These calculated values have been blurred a little, so none is exact

1. m-HfO2, F_i interstitial beside sulfur on the oxygen site: approximate HSE06 (remark: S_O–F_i can rearrange into a lower defect; the host may rearrange around F_i(0); F_i can rearrange into a lower defect) binding energy of the +2 complex 2.33 eV